Compound & Space group & Case & Functional & Remark & Result \\
\hline
Sc2Pd3Cu & P-3m1 & - & ML-r2SCAN & without LO-TO splitting & highest Γ-point phonon frequency 243 cm^-1 \\
interface between Al0.8Ba0.2O1.4 and GaN & - & - & ML-r2SCAN with hybrid band edges & a learned potential made the glass; this method failed a lab check & conduction band offset (Al0.8Ba0.2O1.4 relative to GaN) 2.39 eV \\
β-(AlxGa1−x)2O3 (x = 0.75)–β-Ga2O3 heterointerface, strained to β-Ga2O3 (001) & - & - & an ML model of a dielectric-dependent hybrid with spin–orbit coupling & this method failed a lab check & ΔEc (β-Ga2O3 relative to β-Al1.5Ga0.5O3) -1.27 eV \\
Co2MnSi(110) [Fm-3m] on top of SiO2(100) [P4_12_12], lattice match 2 & - & - & ML-r2SCAN+rVV10 & this method failed a lab check & ideal work of separation (W_sep) 2.33 J/m^2 \\
SrGa2O4 & Ama2, orthorhombic & O_i defect & ML-r2SCAN with HSE06 band edges & further charges may be stable & (1+/0) charge transition level above the VBM 1.22 eV \\
VZn2Mg & P4/mmm, tetragonal & (111) facet & ML-r2SCAN & - & H adsorption energy (r2SCAN) -0.80 eV \\
amorphous N45Al27B18La10 oxide & - & - & ML-r2SCAN with HSE06's shift & a learned potential made the glass; this method failed a lab check & estimated Tauc band gap 4.79 eV \\
amorphous 75.5ZrO2–18.1HfO2–6.4Y2O3 (mol%) & - & - & ML-r2SCAN+rVV10 & a learned potential made the glass & mass density ρm 6.17 g/cm3 \\
Sc12Ni5Bi2Sb3 & P6_3mc, hexagonal & - & ML-r2SCAN & - & estimated energy band gap 0.00 eV \\
Sc3Co2Ge4 & C2/m, monoclinic & - & ML-r2SCAN & - & estimated energy band gap 0.00 eV \\
WAs2S2 & Pc & interstitial H & an ML model of the study of a defect (r2SCAN+rVV10, against HSE06's band edges) & further charges may be stable & defect formation energy for a midgap Fermi level, minimized over the allowed atomic chemical potentials 1.63 eV \\
Pa2BeCo2SiRuPb2 & F-43m, cubic & - & ML-r2SCANh & - & estimated energy band gap 0.84 eV \\